Within ML-r2SCAN+rVV10, amorphous Nb46Mo45Si9 oxide (remark: a learned potential made the glass) is found to have a modulus of elasticity of 48.1 GPa.
amorphous Ge71Al20Fe9 oxide was studied in ML-r2SCAN+rVV10 (remark: a learned potential made the glass), where its modulus of elasticity equals 59 GPa.
Within ML-r2SCAN+rVV10, amorphous Si0.03C0.65H0.32 (density 2.415 g/cm³) (remark: a learned potential made the glass) is found to have a modulus of elasticity of 293 GPa.
Within ML-r2SCAN+rVV10, amorphous Te52Se39In9 (remark: a learned potential made the glass) is found to have a modulus of elasticity of 19.9 GPa.
Within ML-r2SCAN+rVV10, amorphous Hf54Sr29Sc17 oxide (remark: a learned potential made the glass) is found to have a modulus of elasticity of 105 GPa.
Within ML-r2SCAN+rVV10, amorphous Zr46Mo45Mg9 oxide (remark: a learned potential made the glass) is found to have a modulus of elasticity of 78 GPa.
Within ML-r2SCAN+rVV10, amorphous SnO2-In2O3-SiO2 (24.2 mol% In2O3 and 19.9 mol% SiO2, balance SnO2) (remark: a learned potential made the glass) is found to have a modulus of elasticity of 108 GPa.
Within ML-r2SCAN+rVV10, amorphous Te50Ge26Se19Sb5 (remark: a learned potential made the glass) is found to have a modulus of elasticity of 19.6 GPa.
Within ML-DFT (r2SCAN), amorphous Ni45Zr29P26 (remark: a learned potential made the glass; the modulus is about 15% above a fully relaxed glass's) is found to have a modulus of elasticity of 141 GPa.
Within ML-r2SCAN+rVV10, amorphous B2O3-TeO2-GeO2-P2O5 (34.2 mol% GeO2, 20.9 mol% B2O3 and 5.7 mol% P2O5, balance TeO2) (remark: a learned potential made the glass) is found to have a modulus of elasticity of 47.4 GPa.
Within ML-r2SCAN+rVV10, amorphous B2O3/La2O3-doped SiO2 (4.3 mol% B2O3 and 2.7 mol% La2O3) (remark: a learned potential made the glass) is found to have a modulus of elasticity of 60 GPa.
amorphous SrO-doped SnO2 (17 mol% SrO) was studied in ML-r2SCAN+rVV10 (remark: a learned potential made the glass), where its modulus of elasticity equals 107 GPa.
amorphous Mo44Ta29W27 was studied in ML-DFT (r2SCAN) (remark: a learned potential made the glass; the modulus is about 15% above a fully relaxed glass's), where its modulus of elasticity equals 176 GPa.
amorphous HfO2-SiO2-ZrO2-Al2O3 (27.4 mol% SiO2, 14.7 mol% ZrO2 and 5.3 mol% Al2O3, balance HfO2) was studied in ML-r2SCAN+rVV10 (remark: a learned potential made the glass), where its modulus of elasticity equals 120 GPa.
amorphous Te74As18Ge8 was studied in ML-r2SCAN+rVV10 (remark: a learned potential made the glass), where its modulus of elasticity equals 19.1 GPa.
Within ML-r2SCAN+rVV10, amorphous Si54Ti19Li18Sr9 oxide (remark: a learned potential made the glass) is found to have a modulus of elasticity of 69 GPa.